Machine-learning estimates, not calculations

With ML-estimated r2SCAN, we obtain for vacancy-mediated Ru diffusion in SiC [P63mc] (4H, on C's site, paired with a vacancy of C, charge +2) an energy barrier for diffusion (excluding formation) of 5.32 eV.